Estimated by a model fitted to DFT

When cubic TiW(110) [bcc (110)] on a hexagonal Na3As(0001) substrate is calculated with surrogate r²SCAN+rVV10 (remark: this method failed a lab check: work of separation), the interface separation energy is 1.12 J/m².
We ran surrogate r²SCAN+rVV10 on body-centered tetragonal In(110) on a cubic ScAl3(110) substrate and found that its interface separation energy is 1.84 J/m².